Compound & Space group & System & Functional & Remark & Result \\
\hline
junction between In0.5Al0.5As0.9375Sb0.0625 and In0.0625Al0.0625Ga0.875Sb (substrate: GaSb(001)) & - & - & ML-HSE06 + SOC & this method failed a lab check & band offset VBM(first layer) − VBM(second layer) -0.64 eV \\
AsBrF2 & Pca21 & - & ML-r²SCAN & - & electron band mass 1.86 mₑ \\
monoclinic Zn2TeS & #8 & Li atom occupying a Zn lattice site, in the growth environment that most promotes this defect & ML-r2SCAN with HSE06 band edges & further charges may be stable & formation energy (E_F = E_g/2) -0.21 eV \\
ZnTi3O7 & Cc & - & ML-HSE & without LO-TO splitting & highest phonon wavenumber at q = 0 (without LO–TO splitting) 850 cm^-1 \\
orthorhombic rubidium lutetium fluoride (RbLuF4) & #62 & (210)-oriented surface, from the bulk band edges & ML-HSE & - & valence band maximum below the vacuum level 9.44 eV \\
tetragonal copper gold oxide (CuAu2O4) & #135 & - & ML-r2SCAN and HSE06 & - & static ε_r 7.7 \\
orthorhombic Ag2GeS3 & #44 & Ag antisite on the Ge site & ML-r2SCAN with HSE06 band edges & further charges may be stable & transition level ε(0/-1) measured from the VBM 0.29 eV \\
rhombohedral Cd5Se4S & #160 & interstitial Se & ML-r2SCAN with HSE06 band edges & further charges may be stable & transition level ε(+1/0) measured from the VBM 0.36 eV \\